Estimates for ideal, clean interfaces

Task: estimate the ML-predicted r2SCAN+rVV10 result for Ti5Si4(100) [P41212]/CaIn2P2(0001) [P63/mmc] (remark: this method failed a lab check: work of separation).
Answer: ideal work of separation (W_sep) 2.28 J m-2

Task: estimate the ML-predicted r2SCAN+rVV10 result for FeNi(001) [P4/mmm]/CoGa(110) [Pm-3m].
Answer: ideal work of separation (W_sep) 4.06 J m-2

Q: What does ML-predicted r2SCAN+rVV10 give for Pm-3m LuMg(110) on Fm-3m Au(111)?
A: The ideal work of separation (W_sep) is 3.51 J m-2.

Q: What does ML-predicted r2SCAN+rVV10 give for BaZnOS(110) [Cmcm]/CaH2(001) [Pnma]?
A: The ideal work of separation (W_sep) is 1.41 J m-2.

Task: estimate the ML-predicted r2SCAN+rVV10 result for Fe2B(101) [I4/mcm]/ZrRu(100) [Pm-3m].
Answer: ideal work of separation (W_sep) 4.54 J m-2

Task: estimate the ML-predicted r2SCAN+rVV10 result for TiAl3(001) [I4/mmm]/ZnAs(010) [Pbca] (remark: this method failed a lab check: work of separation).
Answer: ideal work of separation (W_sep) 2.04 J m-2

Task: estimate the ML-predicted r2SCAN+rVV10 result for R3m CsGeI3(11-20) on P4/nmm AcOBr(001).
Answer: ideal work of separation (W_sep) 0.18 J m-2

Task: estimate the ML-predicted r2SCAN+rVV10 result for Co(10-10) [P63/mmc]/PdCu3(110) [Pm-3m].
Answer: ideal work of separation (W_sep) 3.1 J m-2

Q: What does ML-predicted r2SCAN+rVV10 give for ZrRu(110) [Pm-3m]/TmIn3(110) [Pm-3m]?
A: The ideal work of separation (W_sep) is 3.08 J m-2.

Q: What does ML-predicted r2SCAN+rVV10 give for Ag(110) [Fm-3m]/TiRu(110) [Pm-3m]?
A: The ideal work of separation (W_sep) is 2.66 J m-2.

Task: estimate the ML-predicted r2SCAN+rVV10 result for Cr2AlC(0001) [P63/mmc]/TmTl(100) [Pm-3m].
Answer: ideal work of separation (W_sep) 3.43 J m-2

Q: What does ML-predicted r2SCAN+rVV10 give for CoAl2O4(111) [Fd-3m]/WSe2(0001) [P63/mmc]?
A: The ideal work of separation (W_sep) is 0.34 J m-2.